Predictions of a model fitted to DFT for possibly hypothetical materials (not calculations).

When CsSm₂CuS₄ (Cmcm) is calculated with ML-HSE06 hybrid DFT, the electronic dielectric constant is 5.49.
We ran ML-r2SCAN meta-GGA on Ca₄Zr₃CrO₁₃ (I4₁/a) and found that its electronic contribution to the dielectric constant from r2SCAN is 4.96.
When BaHf(AsO₄)₂ (C2/m) is calculated with ML-r2SCAN meta-GGA, the electronic dielectric constant is 3.04.
When CsCa₃SiAs (P-42₁m) is calculated with ML-r2SCAN meta-GGA, the electronic dielectric constant is 7.27.
When KRb2LuSb2Te2Se4 (P2/m) is calculated with ML-r2SCAN meta-GGA, the electronic dielectric constant is 8.5.
We ran ML-HSE06 hybrid DFT on BaSrCaWO₆ (F-43m) and found that its electronic dielectric constant is 3.91.
We ran ML-r2SCAN meta-GGA on Sr₉Ag₂Mg₄O₁₄ (C2/m) and found that its electronic contribution to the dielectric constant from r2SCAN is 3.77.
We ran ML-HSE06 hybrid DFT on ordered AgIn₀.₅Ga₀.₅S₂ (I-42m) and found that its electronic dielectric constant is 5.82.
We ran ML-r2SCAN meta-GGA on ZnAgTe2O4 (Fm-3m) and found that its electronic dielectric constant is 7.48.
When Pb₂CoNbO₆ (Fm-3m) is calculated with ML-r2SCAN meta-GGA, the electronic contribution to the dielectric constant from r2SCAN is 8.0.
When Y₂RuO₆ (P2₁2₁2₁) is calculated with ML-PBEsol+U, the electronic dielectric constant is 7.42.
We ran ML-r²SCANh on SrSn₃Ti₄O₁₂ (R3) and found that its electronic dielectric constant is 5.29.
When Ca₂FeAlO₅ (P-1) is calculated with ML-HSE06 hybrid DFT, the electronic dielectric constant is 3.66.
We ran ML-HSE06 hybrid DFT on Li8PtO6 (R-3) and found that its electronic dielectric constant is 3.48.
When BiSbS₃ (P2₁/m) is calculated with ML-HSE06 hybrid DFT, the electronic dielectric constant is 11.0.
When Zn2FeSbS2O2F2 (P-1) is calculated with ML-r2SCAN meta-GGA, the electronic contribution to the dielectric constant from r2SCAN is 5.58.